# Values estimated by a neural network for materials that may not exist (not first-principles results)

With ML-r2SCAN shifted to the HSE06 gap, we obtain for Cd1 F6 Fe1 Na1 [P1, No. 1] a direct-transition absorption onset at α = 10 × 10⁴ cm⁻¹ of 5.81 eV.